Machine-learning estimates, not calculations

compound & functional & remark & work of separation [J/m²] \\
\hline
Na(110) coating on MgF$_2$(101) & surrogate r2SCAN+rVV10 & this method failed a lab check: a work of adhesion's change between two substrates & 0.41 \\
Ir(100) [Fm$\bar{3}$m] on IrO$_2$(101) [P4$_2$/mnm] & surrogate r2SCAN+rVV10 & - & 3.48 \\
RuAl(100) [Pm$\bar{3}$m] on RbI(110) [Fm$\bar{3}$m] & surrogate r2SCAN+rVV10 & this method failed a lab check: work of separation & 0.89 \\
HfC(100) [Fm$\bar{3}$m] on Ag$_2$GeO$_3$(001) [P2$_1$2$_1$2$_1$] & surrogate r2SCAN+rVV10 & this method failed a lab check: work of separation & 2.06 \\
Ca(111) coating on HfGeO$_4$(112) & surrogate r2SCAN+rVV10 & this method failed a lab check: a work of adhesion's change between two substrates & 2.65 \\
P63/mmc Pt2Si3(0001) on Fm-3m CoSi2(111) & surrogate r2SCAN+rVV10 & - & 3.7 \\
Cr$_2$AlC(0001) [P6$_3$/mmc] on AlSb(111)B [F$\bar{4}$3m] & surrogate r2SCAN+rVV10 & this method failed a lab check: work of separation & 3.41 \\
PtGe$_2$(010) [Pnnm] on InGaSb$_2$(001) [P$\bar{4}$m2] [zincblende (100)] & surrogate r2SCAN+rVV10 & this method failed a lab check: work of separation & 1.1 \\